The following values are all machine-learning estimates of the named functional's results, rather than calculations or measurements. Some random noise has been added.

The predicted film-substrate work of separation (including relaxation, with the impurity remaining on the surface where it is more stable) for Sn(100) on Ti-terminated Ti₅Si₃(0001) with hydrogen at a dose of 5.6e14 cm^-2 trapped beneath the film (remark: this method has passed no lab check, and failed one on pairs that react), using ML-estimated r²SCAN+rVV10, is about 1.55 J m-2.
The ML-estimated DFT-r2SCAN data give the segregation energy for tellurium at a site normally held by Si at the junction of CoSi and Si(111) (remark: an idealized interface) as -1.76 eV.
At the ML-estimated DFT-HSE06 level, the binding energy E$_b$ (neutral pair from neutral constituents, positive means attraction) for a defect pair of H in an interstitial position and a substitutional Cd impurity in α-Ge is 1.2 eV.
ML-estimated DFT-r2SCAN work of separation after relaxation for Sn(100) in contact with Mo-terminated SrMoO₃(001) across an interface containing chlorine at an areal density of 6.4 nm^-2 (remark: not checked against measurements): 0.38 J m-2.
Modelling an interface between Ta₅Si₃ and Ge(100) containing a single iron interstitial (remark: an idealized interface) with ML-estimated DFT-r2SCAN, one finds that the solute segregation energy (energy with the dopant at its preferred interface site less that with it in the semiconductor) is about -3.7 eV.
In this work, the segregation energy per atom (most stable interface position minus a position inside the semiconductor) for substitutional tellurium at the interface that Si₃Ge(001) forms with amorphous Ga₂O₃ (remark: an idealized interface; a learned potential made the glass) at the ML-estimated DFT-r2SCAN level is about -1.07 eV.
The binding energy (positive if they attract) (between neutral defects) that ML-estimated DFT-HSE06 assigns to a defect pair of Li on a lattice site and Li on a lattice site in diamond cubic silicon (Fd-3m, No. 227) is 1.9 eV.
Note on an Y–vacancy defect pair (Y_Si–V_Si) in tetragonal HfSiO₄ (hafnium orthosilicate) (I4₁/amd, no. 141): association energy (positive means attraction) for neutral defects with ML-estimated DFT-HSE06 is 0.8 eV.
The pairing energy for neutral pair from neutral constituents (energy cost of separating the pair) for the Cr-Ti pair (Cr_i–Ti_Ce) in ceria (CeO2) (Fm-3m, No. 225), according to ML-estimated DFT-HSE06, is 2.41 eV.
With exchange and correlation described by ML-estimated DFT-r2SCAN, the bulk-to-interface transfer energy (dopant energy at the best interface site minus that in the semiconductor) for the TiSi/SiGe(100) interface with bismuth on a host lattice site (remark: an idealized interface) is -1.69 eV.
Entry for the Ni₅Ga₃/Si(100) heterointerface hosting substitutional sulfur on the Si site (remark: an idealized interface): ML-estimated DFT-r2SCAN segregation energy = about -1.37 eV.
In the ML-estimated DFT-r2SCAN description of a single sulfur atom replacing Si at the interface that SiGe(110) forms with Ni (remark: an idealized interface), the bulk-to-interface transfer energy (dopant energy at the best interface site minus that in the semiconductor) is -2.2 eV.
The ML-estimated DFT-HSE06 prediction for the complex binding energy (energy released on pairing) for neutral pair from neutral constituents of the Cd–In complex (Cd(Si)–In(Ge)) in zinc blende SiGe (alloy in an ordered configuration) is 0.9 eV.
If ML-estimated DFT-r2SCAN is used for substitutional tellurium at the buried interface of amorphous Ti₀.₈B₀.₂O₁.₆₃N₀.₁₈-covered SiGe(100) (remark: an idealized interface; a learned potential made the glass), the resulting interfacial segregation energy (energy at the preferred interface site, taking the semiconductor interior as zero) is -1.2 eV.
The ML-estimated DFT-HSE06 data give the complex binding energy (neutral defects, energy cost of separating the pair) for Na on Si's site next to Y on Ge's site in zinc-blende SiGe (F-43m, an ordered alloy) as about 2.77 eV.
The value we adopt for the ML-estimated DFT-r2SCAN work of separation (relaxed separated slabs minus the joined interface, per unit area, with the impurity on its preferred side) of ZrSiO₄(100) covered first with an amount of hydrogen equivalent to 1/4 ML and then with Ir(001) (remark: not checked against measurements) is 0.3 J m-2.
